Task: estimate the ML-DFT (r2SCAN) result for Ba₂Sr₄VAg₃Ge₂ [C2/m].
Answer: spin polarisation of current -10 %